Estimates, from a fitted model

The ML-estimated hardness associated with As3Ni is 3.2 GPa.